# Estimates from a network trained on simulations for possibly hypothetical materials (not first-principles results)

When MgZnS₂ in No. 115 is calculated with ML-r2SCAN, the high-frequency dielectric constant ε_∞ is 4.55. When LiLuSiO4 in P21 is calculated with ML-r2SCAN, the high-frequency dielectric constant ε_∞ (r2SCAN) is 3.09. We ran ML-HSE06 on ZrCd₂CoSn₂F₁₈ in No. 139 and found that its high-frequency dielectric constant ε_∞ is 2.15. When Cs2SO4 in Fd-3m is calculated with ML-r2SCAN, the high-frequency dielectric constant ε_∞ (r2SCAN) is 2.48.